A fitted model's guesses for known or invented materials:

amorphous Ge32Sb21Se47 by ML-r2SCAN+rVV10 (remark: a learned potential made the glass) → Young's modulus 26.8 GPa